Estimates, from a fitted model

compound | ML-estimated high-frequency relative permittivity
Fe0.3Cu0.7Cr2S4: 11
Al0.76In0.24N: 4.6
TlNiF3: 3.1
BiFeS3 [Pnma]: 12
Ga1.88Al0.12Se3: 6.6
YbCrGe2O7: 3.5
NaTl2Cl3: 3.7
HfNbO3 [Pnma]: 7.3